Properties predicted by machine learning for possibly hypothetical materials.

At the ML-r²SCAN level, monoclinic Sr2SiS4 (P21, #4) shows a hole effective mass m_p* of 1.68 m0.

At the ML-r²SCAN level, the dilute limit of Pd doping in body-centered cubic Mo shows a heat of solution with respect to the pure elemental solute of 0.95 eV.

According to ML-r2SCAN+rVV10 with HSE06 band edges, the cubic SiC2N4(110)/tetragonal BaS3(001) interface has a valence band offset E_v(SiC2N4) − E_v(BaS3) of -1.10 eV.

According to ML-r²SCAN, Zn2Ni2Hg (P21/m) has a shear elastic modulus of 32.3 GPa.

According to ML-r²SCAN, monoclinic Ti2Nb4Ge3C3 (C2/c, #15) has a plasma energy of 4.11 eV.

According to ML-r2SCAN+rVV10, tetragonal UCl4F (I4/m, #87) has an electron band mass of 15.6 m0.

According to ML-r²SCAN, La5RhIn2 (Pbam) has a predicted electronic band gap of 0.00 eV.

At the ML-r2SCAN+rVV10 level, amorphous Hf96Al4 oxynitride with 28% N (remark: a learned potential made the glass) shows an energy of formation from the elements of -3.12 eV per atom.

According to ML-r2SCAN+rVV10 with HSE06 band edges, Cr(110) on ThO2(111) (fluorite structure) has an n-type barrier height of 1.69 eV.

At the ML-r²SCAN level, monoclinic Ca2HfZrS6 (P21/c, #14) shows an ε(0) of 38.2.

According to ML-HSE06, triclinic ScTl3NCl3O7 (P1, #1) has a predicted electronic band gap of 3.39 eV.

At the ML-r2SCAN+rVV10 level, F-43m NiMnSb(110) on Fd-3m MgAl2O4(110) (remark: this method failed a lab check) shows a work of separation of 1.13 J m⁻².

At the ML-r²SCAN level, trigonal NaMnCoH6 (P312, #149) shows a predicted electronic band gap of 1.09 eV.

At the ML model of a dielectric-dependent hybrid+SOC level, a PbTiO3/PbSnxTi1−xO3 (x = 0.5) heterostructure grown on LaScO3(001) (remark: this method failed a lab check) shows a conduction band offset E_c(PbSn0.5Ti0.5O3) − E_c(PbTiO3) of 0.55 eV.

According to ML-r2SCAN with HSE06 band edges, Zr2Si on α-Ga2O3(0001) (remark: this method failed a lab check) has an n-type barrier height of 0.01 eV.

At the ML-r2SCAN+rVV10 level, a tetragonal HfH2(101)/orthorhombic Ca2Al2O5(110) stack (remark: this method failed a lab check) shows a work of separation of 1.15 J m⁻².